Estimates, from a fitted model

Columns: ML-estimated Debye temperature [K]; ML-estimated formation enthalpy [eV/atom]
LiTi6 | 412, 0.02
TaZnSb | 270, -0.21
CoBiAsO | 222, -0.67
CsCdInS3 | 179, -1.02
Sr1.4Ca0.6Ti2Sb2OF2 | 265, -2.42
TbFePO | 379, -2.13
CeAs2Pt2 | 228, -0.97
CoIrGe3 | 290, -0.27
tetragonal Si2PRu2 [No. 139] | 436, -0.59
LiNdSO | 370, -2.71
Ba3Nb2ZnS9 | 264, -1.65
tetragonal CeV2Ga4 [No. 139] | 356, -0.43
hexagonal ScSnRh [No. 190] | 311, -0.93
Zr0.77Ta0.23 | 173, -0.05
LaIn7Ru2 | 232, -0.33
Fe5Sb0.04Bi0.96 | 284, 0.11